1. C13H12O2S2 [P21]: ML-r²SCAN+rVV10 (remark: without LO-TO splitting) maximum zone-center phonon frequency (no LO-TO splitting) 3206 cm-1
2. AlO3Sb [P21]: ML-vdW-DF3-opt2 predicted energy gap 3.07 eV
3. 1L-SnS/Mo(110): ML-r²SCAN+rVV10 unrelaxed W_sep 3.93 J/m2
4. Ga3AlO3 [P63/mmc]: ML-r2SCAN meta-GGA formation enthalpy -1.70 eV per atom